compound & space group & case & method & remark & result \\
\hline
cubic ScPd$_3$(100)/cubic BaSe(100) interface & - & - & ML-r2SCAN+rVV10 with HSE06 band edges & this method failed a lab check & electron barrier 0.63 eV \\
C$_{17}$H$_{12}$BrNO & P-1, #2 & - & ML-r2SCAN+rVV10, averaged at 300 K & - & mean hole mass 7.6 mₑ \\
amorphous Al52Si41La7 oxide & - & - & ML-r2SCAN & a learned potential made the glass & formation energy -3.08 eV/atom \\
LiSmTe$_2$ & R-3m, #166 & - & ML-r2SCAN and r2SCAN+rVV10 & - & static dielectric constant 21.1 \\
Ac2C2N & P4/nmm & - & ML-PBEsol & - & phonon-limited resistivity at 300 K 46.0 μΩ cm \\
Pd & Fm-3m & dilute Mo solute & ML-r2SCAN & - & heat of solution from its element -0.71 eV \\
calcium titanium oxide & Pnma, #62 & vacancy-mediated Ca self-diffusion, ion charge: 2, path: the easiest & ML-HSE06 on a learned potential's paths & - & migration barrier 2.87 eV \\
LaRh2 on GaAs(110) & - & - & ML-r2SCAN & - & interface energy -0.15 J/m² \\
tetragonal RbAgO(101)/cubic ZnFe$_2$O$_4$(100) & - & - & ML-r2SCAN+rVV10 & this method failed a lab check & work of separation 1.19 J/m² \\
Te$_3$Cs$_2$Ge & P6/mmm, #191 & - & ML-r2SCAN & - & formation energy -0.78 eV per atom \\
LaPt$_5$Sn$_2$ & Immm, #71 & - & ML-r2SCAN & - & formation energy -0.70 eV per atom \\
N$_{16}$H$_{12}$O$_2$ & P2$_1$, #4 & - & ML-HSE06 & - & predicted band gap 5.36 eV \\
Ti$_4$P$_3$ on top of O-terminated diamond(110) & - & - & ML-r2SCAN with HSE06 band edges & this method failed a lab check & electron barrier 3.21 eV \\
Ba$_4$Cu$_{11}$RuO$_{11}$ & P-1, #2 & - & ML-r2SCAN, quasi-harmonic to first order & - & mean linear thermal expansion at 300 K by r2SCAN 10.4 10⁻⁶/K \\
Ca$_2$NbCoO$_6$ & P-1, #2 & - & ML-r2SCAN+U & - & shear modulus 92 GPa \\
Ti5Nb3 & Pmm2 & - & ML-r2SCAN & - & shear modulus 29.8 GPa \\